Learned estimates of DFT results for possibly hypothetical materials (not first-principles results)

As14 Be3 Ca1 Ce3 Sr3 Th1 (space group R-3m) was studied in ML-r²SCAN+rVV10, where its incompressibility equals 66 GPa.
Within ML-DFT-r2SCAN, Al2 B9 Sc3 (space group Immm) is found to have a Drude plasma energy ħΩ_p of 4.0 eV.
Within ML-DFT-r2SCAN, the Tl3Al/a-HfO2 interface (remark: a learned potential made the glass) is found to have an unrelaxed W_sep of 0.8 J/m2.
Ca4 I13 Nb6 (space group I4/mmm) was studied in ML-DFT-r2SCAN, where its shear modulus equals 10 GPa.
Ge0.39Sc0.38Ta0.23O1.93 glass was studied in ML-DFT-HSE06 (remark: a learned potential made the glass), where its estimated E_gap (incl. tail states) equals 4.9 eV.
Within ML-DFT-r2SCAN, Ag2 Au3 Ir3 (space group R-3m) is found to have a formation energy of 0.1 eV/atom.
Within an ML model of a dielectric-dependent hybrid + spin-orbit coupling, PbSnO3/KTa0.5Nb0.5O3 on K0.5Ag0.5Ta0.75Sb0.25O3(001) (remark: this method failed a lab check) is found to have a conduction band offset E_c(KTa0.5Nb0.5O3) − E_c(PbSnO3) of -0.4 eV.
the junction between Mg0.75Zn0.25Se and Al0.0625In0.9375P, pseudomorphic on InP(001) was studied in ML-HSE06 + spin-orbit coupling (remark: this method failed a lab check), where its conduction band offset E_c(In0.9375Al0.0625P) − E_c(Zn0.25Mg0.75Se) equals -0.5 eV.